Calculated results with some random noise added

approximate hybrid DFT (HSE06) run on monoclinic hafnium oxide (space group P21/c), complex of a N atom occupying an O lattice site and an Y atom occupying a Hf lattice site (remark: the host may rearrange around N_O–Y_Hf(+2); the host may rearrange around N_O–Y_Hf(+1)) finished: E_CBM - E(2+/+) = 4.28 eV